Estimates, from a fitted model

For each compound: ML-estimated Debye temperature [K]; ML-estimated volume per atom [Å^3]; ML-estimated CTE [ppm/°C]; ML-estimated formation enthalpy [eV/atom]
Ir0.58Rh0.3384Cr0.0216Se2 is 231, 18.96, 10, -0.43
GdSnPd2 is 203, 19.22, 15, -0.9
La2TbGa2 is 211, 28.2, 12, -0.59
SiC1.017Pd0.0145Pt0.0004 is 1059, 10.39, 2.4, -0.34
SrCo2 is 237, 18.01, 15, 0.11
AgNi2S2 is 267, 15.21, 15, -0.34
KGe2As2 is 232, 26.3, 22, -0.30
Sr2InAg2As2P is 235, 24.1, 15, -0.73
Ce(Sb3Zr)4 is 264, 25.2, 12, -0.67
As7Li2Pd12 is 212, 15.60, 15, -0.49
Yb3PdGe (P213, cubic) is 181, 25.5, 17, -0.75
Ba2In7Au is 190, 27.9, 18, -0.48
ErRhAl is 245, 18.56, 12, -0.9
La11Pd4Sn9 is 217, 28.8, 13, -0.9
Cr2V2C3 is 676, 9.58, 9, -0.36
SmPS is 344, 20.8, 11, -1.8
Fe2Ge2Ir is 294, 13.69, 13, -0.20
Mg3Ge9B36N is 803, 10.24, 5.8, -0.11
Au0.1Ga0.9Te2 (P-3m1, trigonal) is 184, 30.8, 14, -0.34
ScAl6Pr is 455, 19.29, 15, -0.48
LaP3Rh is 382, 18.44, 10, -1.0
Ba2Nb3.4Si0.6 is 180, 26.7, 13, -0.07
FeSb1.8Si0.2 is 324, 19.86, 13, -0.11
Sc6FeBi2 is 268, 22.6, 13, -0.57
Ga2Sn2O5 is 324, 15.17, 10, -1.8
Cr7Ge3 is 462, 12.78, 16, -0.12
NaSn3 (R-3m, rhombohedral) is 179, 27.4, 24, -0.19
Mn2SnSe4 is 221, 23.6, 13, -0.67
AlSbRh2 is 307, 15.09, 12, -0.75
Tm0.3Lu0.7Al2 is 377, 19.47, 13, -0.51
RbCoI3 is 113, 36.6, 31, -0.9
Rb4Sb2O5 is 190, 23.3, 26, -1.7